Machine-learning estimates, not calculations

orthorhombic Sr3As4(010) with a rhombohedral InF3(01-12) overlayer was studied in surrogate r²SCAN+rVV10, where its work of separation per unit area equals 1.49 J m⁻².